non-crystalline Si0.42Te0.31P0.22Li0.05Ox was studied in ML-r²SCAN+rVV10 (remark: a learned potential made the glass), where its formation energy equals -2.18 eV/atom.
Within ML-r²SCAN+rVV10, Cd(0001) on MgGa2O4(001) (spinel structure) (remark: this method failed a lab check) is found to have a work of separation of 0.52 J/m².
Within ML-r²SCAN+rVV10, monolayer MoS2 in contact with VS2 is found to have a unrelaxed work of separation of 0.33 J/m².
Within an ML model of a dielectric-dependent hybrid + spin-orbit coupling, the β-Al0.25In0.25Ga1.5O3/β-(Al0.75Ga0.25)2O3 interface, pseudomorphic on β-Ga2O3(001) (remark: this method failed a lab check) is found to have an electron barrier from the first layer into the second of 1.25 eV.
Pd2Bi2Sn6TaHf (Pnma) was studied in ML-DFT-r2SCAN, where its mean linear thermal expansion at 300 K equals 12.2 ppm/K.
Within ML-DFT-r2SCAN, a crystalline SrN/a-ZrO2 gate stack, interfacial oxygen 4.5 nm⁻² (remark: a learned potential made the glass; this method failed a lab check) is found to have an effective work function of 3.73 eV.
Within ML-DFT-HSE06, InAlTeO6 (P321) is found to have an estimated band gap of 4.04 eV.
Within ML-HSE06 + spin-orbit coupling, the In0.5Ga0.5As0.0625Sb0.9375/AlAsSb (Sb content 75%) interface, pseudomorphic on In0.125Al0.875Sb(001) (remark: this method failed a lab check) is found to have an electron barrier from the first layer into the second of 0.50 eV.
The (110) surface of SiSe (Pnnm) was studied in ML-r²SCAN+rVV10, where its ionization energy equals 5.06 eV.
YHf2VO8 (I-42m) was studied in ML-DFT-r2SCAN, where its energy of formation equals -3.48 eV/atom.
Within ML-DFT-r2SCAN, RhZn9V3 (P4mm) is found to have an energy of formation of -0.15 eV/atom.
Sr4PdNi3 (Pmm2) was studied in ML-DFT-r2SCAN, where its energy of formation equals -0.11 eV/atom.